A fitted model's guesses for real and hypothetical materials (not calculations).

When S4Sr5Te (C2/m) is calculated with ML-HSE06, the electronic permittivity is 4.5.